Surrogate-model predictions

{"formula": "R3̄m PtCoO₂(011̄2)/P2₁/c NdSe₂(100)", "xc": "estimated r2SCAN+rVV10", "remark": "this method failed a lab check: work of separation", "interfacial work of separation [J/m²]": 1.3}
{"formula": "Pm-3m LaB6(111) on P63/mmc InGaO3(0001)", "xc": "estimated r2SCAN+rVV10", "remark": "this method failed a lab check: work of separation", "interfacial work of separation [J/m²]": 1.47}